Estimates, from a fitted model

For each compound: ML-estimated refractive index n; ML-estimated static dielectric constant; ML-estimated incompressibility [GPa]
erbium hafnate = 2.01 30.8 175
Cs$_2$Zn$_2$H$_3$O$_{12}$ = 1.56 6.0 23.5
Mg$_3$EuGeN$_4$ = 2.37 14.3 117
MnP$_2$H$_6$Cl$_2$ = 1.81 6.0 17.3
CoY$_2$O$_4$ = 2.00 15.1 150
Tb2MoS6 = 2.96 16.0 66
F$_7$K$_3$Mg$_2$ = 1.39 6.4 58
BaH$_2$Te$_2$ = 2.37 9.4 15.9
Ti$_2$LuKO$_6$ = 2.31 244 167
caesium metaphosphate = 1.54 6.5 23.6
BaBr$_2$H$_{12}$O$_6$ = 1.58 6.7 21.2
O$_4$PbTi = 2.48 34.5 178
ZnP2O4 (P42/mbc) = 1.74 7.0 41.4
K2Mg2Mo3O12 = 1.72 6.7 35.3
CsK4NiPt2Br11 = 1.86 6.1 13.7
TeS$_{2.98}$Se$_{0.02}$ = 2.86 12.5 14.4